Estimates for ideal, clean interfaces

Task: estimate the ML-estimated r²SCAN+rVV10 result for Fm-3m Co2MnSi(211) on Pnma NiSi(111).
Answer: work of separation 3.65 J/m²